Calculated results with some random noise added

A nearest-neighbor pair of P on the Si site and a P_Si substitution in silicon was studied in approximate HSE06, where its neutral binding energy equals 0.32 eV.
Within approximate HSE06, a single Ta atom replacing Hf adjacent to one Sn atom in place of a host Hf atom in monoclinic HfO2 (remark: some electrons of Sn_Hf–Ta_Hf(-2) may be the host's own; some electrons of Sn_Hf–Ta_Hf(-3) may be the host's own) is found to have a location of ε(-2/-3) above the valence band edge of 6.09 eV.
A single Sc atom replacing Hf next to one Y atom in place of a host Hf atom in Hf0.5Zr0.5O2 in hafnia's polar orthorhombic form, with Hf and Zr in alternate (001) planes was studied in approximate HSE06, where its transition level above valence band (0/-2) equals 0.69 eV.
C at a N site next to substitutional P on the Si sublattice in beta-Si3N4 was studied in approximate HSE06, where its defect-pair binding energy for C_N(-1) + P_Si(-1) → C_N–P_Si(-2) equals 0.57 eV.
Within approximate r2SCAN, Cu migration by the interstitial mechanism in MgO (Fm-3m) (rock-salt, charge +1) is found to have an activation energy for migration (in all three dimensions) of 0 eV.
Within approximate HSE06, As on N's site next to a vacancy of Ga in wurtzite GaN (remark: As_N–v_Ga(0) can rearrange into a lower defect; As_N–v_Ga can rearrange into a lower defect) is found to have a fixed-charge binding energy for As_N(0) + v_Ga(0) → As_N–v_Ga(0) of 4 eV.
The Si_Zr-V_O pair in monoclinic ZrO2 was studied in approximate HSE06, where its pair binding energy at total charge +2 equals 1.16 eV.
Interstitial vanadium diffusion in zinc-blende boron monoarsenide (charge state +1, unpaired electrons: 2) was studied in approximate DFT-r2SCAN, where its ΔE$_{m}$ for 3D migration equals 2.84 eV.
Interstitial H next to interstitial H in bromellite (BeO) was studied in approximate HSE06, where its binding energy of the 0 complex equals 2.6 eV.
Within approximate HSE06, the Ta_W-V_W pair in 2H-WSe2 (P63/mmc) (remark: at or just beyond a band edge in HSE06) is found to have a transition level above valence band (+1/0) of -0.52 eV.
The 1NN complex of H at an interstitial site with Be occupying one Ga site in zinc-blende GaSb was studied in approximate HSE06 (remark: at or just beyond a band edge in HSE06), where its 0/-2 ionization level above the VBM equals 1.44 eV.
Li migration by the vacancy mechanism in ZnO (P63mc) (wurtzite, on Zn's site, paired with a vacancy of Zn, charge -3) was studied in approximate HSE06 (remark: The guest and the vacancy have formal charges of one sign, so they may repel, and be kept together only by the definition), where its long-range migration barrier (within the (0 0 1) plane) equals 0.87 eV.
Within approximate HSE06, a vanadium-on-silicon substitution next to a chlorine-on-carbon substitution in 4H-silicon carbide is found to have a (2+/+) charge transition level above the VBM of 2.09 eV.
Within approximate HSE06, a Ga_In substitution paired with N substituting for O in bixbyite In2O3 (Ia-3) is found to have an energy lowering upon pairing, Ga_In(0) + N_O(+3) → Ga_In–N_O(+3) of 0.89 eV.
Within approximate r2SCAN, As_N–V_N pair [+1] in AlN (P63mc) (wurtzite) is found to have an activation energy for migration (within the (0 0 1) plane) of 4.85 eV.
Within approximate HSE06, C on N's site next to N on O's site in sinoite (Si2N2O) is found to have a +1/0 level relative to the VBM of 0.56 eV.
Within approximate HSE06, the first-neighbour pair formed by Zn on the Al sublattice and Ga occupying one Al site in α-Al2O3 is found to have a binding energy for Ga_Al(0) + Zn_Al(+1) → Ga_Al–Zn_Al(+1) of -0.24 eV.
Within approximate HSE06, Zr occupying one Si site next to one C atom in place of a host O atom in α-quartz SiO2 (P3221) (remark: C_O–Zr_Si(-2) has rearranged away from the named sites) is found to have an energy lowering upon pairing, C_O(-2) + Zr_Si(0) → C_O–Zr_Si(-2) of 0.87 eV.
The N_S substitutional defect adjacent to substitutional N on the S site in 2H-MoS2 was studied in approximate HSE06 (remark: N_S–N_S(-2) has its parts in two layers), where its binding energy of the pair in charge state -2 equals -0.32 eV.
Within approximate r2SCAN, diffusing Sb interstitials [+3] in β-Ga2O3 is found to have a rate-limiting migration barrier (along [0 1 0]) of 1.56 eV.
Within approximate HSE06, a complex of substitutional In on the Ga sublattice and substitutional Sn on the Ga sublattice in zinc-blende GaAs is found to have a pair binding energy at total charge +1 of -0.17 eV.
The In_Zn-H_i complex in sphalerite ZnSe was studied in approximate HSE06, where its binding energy, neutral complex from neutral partners equals 1.57 eV.
Vacancy-assisted S on O sites (with V_O) in charge state 0 in hafnon, HfSiO4 was studied in approximate r2SCAN (remark: At the highest saddle the closed shell isn't the lowest electronic state), where its migration enthalpy (in all three dimensions) equals 4.22 eV.
Within approximate HSE06, a complex of N at an O site and a La vacancy in rhombohedral perovskite LaAlO3 is found to have a reaction energy gain for N_O(-1) + v_La(-3) → N_O–v_La(-4) of -0.64 eV.